| crystal | symmetry | functional | remark | highest Γ-point phonon frequency [1/cm] |
|---|---|---|---|---|
| Y20Ti5S16O24 | C2/m | ML-r2SCANh | without LO-TO splitting | 708 |
| MoNiP2 | P63/mmc | ML-r2SCAN meta-GGA | without LO-TO splitting | 433 |
| Mg2SiO4 | Pnma | ML-r2SCAN0 | without LO-TO splitting | 1020 |
| RbCr(SO4)2 | C2/m | ML-r2SCAN+U | without LO-TO splitting | 1301 |